Properties predicted by machine learning (not first-principles results):

SN2 [P31m] by ML-HSE06 (remark: without LO-TO splitting) => highest zone-center phonon frequency 2077 cm⁻¹
BiAlIrO6 (bismuth aluminum iridium oxide) [P-31c] by ML-r²SCAN (remark: without LO-TO splitting) => highest zone-center phonon frequency 702 cm⁻¹
RbAgH2 [Cmcm] by ML-r2SCAN+rVV10 (remark: without LO-TO splitting) => highest zone-center phonon frequency 1577 cm⁻¹
Ba2CaTeO6 [Fm-3m] by ML-r2SCAN+U (remark: without LO-TO splitting) => highest zone-center phonon frequency 761 cm⁻¹
FeGeP3O11 [R-3c] by ML-r2SCAN+U (remark: without LO-TO splitting) => highest zone-center phonon frequency 1257 cm⁻¹
AuMoP [P-62m] by ML-r²SCAN (remark: without LO-TO splitting) => highest zone-center phonon frequency 389 cm⁻¹
BaY2(Se3O8)(SeO3)2 [C2/c] by ML-r²SCAN (remark: without LO-TO splitting) => highest zone-center phonon frequency 891 cm⁻¹
BaTa6O16 [Amm2] by ML-r2SCANh (remark: without LO-TO splitting) => highest zone-center phonon frequency 928 cm⁻¹
CaPbSn2O6 [Pmc21] by ML-r2SCANh (remark: without LO-TO splitting) => highest zone-center phonon frequency 729 cm⁻¹
Na4In2Pb3S9 [P-1] by ML-r²SCAN (remark: without LO-TO splitting) => highest zone-center phonon frequency 290 cm⁻¹
Fr2KCoCl6 (francium potassium cobalt chloride) [Immm] by ML-r2SCAN+U+rVV10 (remark: without LO-TO splitting) => highest zone-center phonon frequency 305 cm⁻¹
CaP4O8 [Cm] by ML-r2SCAN+U (remark: without LO-TO splitting) => highest zone-center phonon frequency 1186 cm⁻¹
AlTa2O6 [Cm] by ML-r²SCAN (remark: without LO-TO splitting) => highest zone-center phonon frequency 900 cm⁻¹
KCuZnF6 (potassium copper zinc fluoride) [P-31c] by ML-r²SCAN (remark: without LO-TO splitting) => highest zone-center phonon frequency 516 cm⁻¹
BaIn2Te4 (barium indium telluride) [Cccm] by ML-r2SCAN+rVV10 (remark: without LO-TO splitting) => highest zone-center phonon frequency 191 cm⁻¹
Zn2ZrTiN4 (zinc zirconium titanium nitride) [P3m1] by ML-r²SCAN (remark: without LO-TO splitting) => highest zone-center phonon frequency 710 cm⁻¹
TaPt2B [P-1] by ML-r²SCAN (remark: without LO-TO splitting) => highest zone-center phonon frequency 718 cm⁻¹
AlTaO4 (aluminum tantalum oxide) [C2/m] by ML-r²SCAN (remark: without LO-TO splitting) => highest zone-center phonon frequency 960 cm⁻¹
IrNi2O4 (iridium nickel oxide) [Fd-3m] by ML-PBEsol+U (remark: without LO-TO splitting) => highest zone-center phonon frequency 677 cm⁻¹
MgZnCd2Se4 (magnesium zinc cadmium selenide) [I-42m] by ML-HSEsol (remark: without LO-TO splitting) => highest zone-center phonon frequency 289 cm⁻¹
C12H11NO4 [P1] by ML-r2SCAN+rVV10 (remark: without LO-TO splitting) => highest zone-center phonon frequency 3236 cm⁻¹
Cs6Rb4Te5 [P63/mmc] by ML-r2SCAN+rVV10 (remark: without LO-TO splitting) => highest zone-center phonon frequency 124 cm⁻¹
LiAl2B2N7 [Pmm2] by ML-r²SCAN (remark: without LO-TO splitting) => highest zone-center phonon frequency 1954 cm⁻¹
Ra2InSnP (radium indium tin phosphide) [P2_1/m] by ML-r2SCAN+rVV10 (remark: without LO-TO splitting) => highest zone-center phonon frequency 317 cm⁻¹
SrCu2GeSe4 [P3121] by ML-r2SCAN+rVV10 (remark: without LO-TO splitting) => highest zone-center phonon frequency 284 cm⁻¹
MoSiAs [P-62m] by ML-r²SCAN (remark: without LO-TO splitting) => highest zone-center phonon frequency 430 cm⁻¹
Ba3SrSi5Pt2Au3 [Imm2] by ML-r²SCAN (remark: without LO-TO splitting) => highest zone-center phonon frequency 339 cm⁻¹
CuAlSi2As4 [I-42m] by ML-r2SCANh (remark: without LO-TO splitting) => highest zone-center phonon frequency 443 cm⁻¹
CsRbNiSe3 (cesium rubidium nickel selenide) [P1] by ML-HSEsol (remark: without LO-TO splitting) => highest zone-center phonon frequency 311 cm⁻¹
SrPdF6 [I41md] by ML-r²SCAN (remark: without LO-TO splitting) => highest zone-center phonon frequency 631 cm⁻¹
Ba3Sr2Al5Ge5H5 [P41] by ML-r²SCAN (remark: without LO-TO splitting) => highest zone-center phonon frequency 1317 cm⁻¹
Sr2Ag5Zn5 [Pmmm] by ML-r²SCAN (remark: without LO-TO splitting) => highest zone-center phonon frequency 197 cm⁻¹